| Crystal | Space group | Theory | Static k value |
|---|---|---|---|
| Ca2CuFeO3Se | P4/nmm, #129 | ML-r²SCAN and PBEsol+U | 22.6 |
| BaAg2ZrS4 | I222, #23 | ML-DFT (r2SCAN) | 13.5 |